Estimated by a model fitted to DFT

| Crystal | Method | Remark | Work of separation [J/m²] |
|---|---|---|---|
| cubic iridium (111) deposited on trirutile zinc antimonate (101) | estimated r2SCAN+rVV10 | this method failed a lab check: work of separation | 1.5 |
| Y(0001) on Sr-ended SrVO3(001) (cubic perovskite structure) | estimated r2SCAN+rVV10 | this method has passed no lab check, and failed one on pairs that react | 1.36 |
| hafnium (0001) on top of nickel germanide (210) | estimated r2SCAN+rVV10 | this method has passed no lab check, and failed one on pairs that react | 3.41 |
| tetragonal HgCdTe<sub>2</sub> (100) [zincblende (110)] deposited on tetragonal boron arsenate (100) | estimated r2SCAN+rVV10 | - | 0.44 |
| titanium disilicide (010) [Cmcm] deposited on B2 VTc (111) | estimated r2SCAN+rVV10 | - | 5.32 |
| Pm-3m CuAu3(100) on Fm-3m BaS(100) | estimated r2SCAN+rVV10 | this method failed a lab check: work of separation | 1.02 |
| rhombohedral Bi<sub>2</sub>GeTe<sub>4</sub> (0001) deposited on trigonal barium zincate (0001) | estimated r2SCAN+rVV10 | - | 0.35 |
| rhombohedral sodium yttrium sulfide (0001) deposited on hexagonal lanthanum bromide (10-10) | estimated r2SCAN+rVV10 | - | 0.29 |
| iron (110) on top of baddeleyite-structured hafnium oxide (111) | estimated r2SCAN+rVV10 | this method failed a lab check: a work of adhesion's change between two substrates | 1.55 |
| cubic lanthanum tristannide (100) deposited on hexagonal YCu<sub>5</sub> (10-10) | estimated r2SCAN+rVV10 | - | 2.34 |
| tetragonal pentamolybdenum trisilicide (100) deposited on rock-salt indium monotelluride (100) | estimated r2SCAN+rVV10 | - | 2.09 |
| orthorhombic CaAg (111) deposited on hexagonal cobalt (0001) | estimated r2SCAN+rVV10 | - | 2.42 |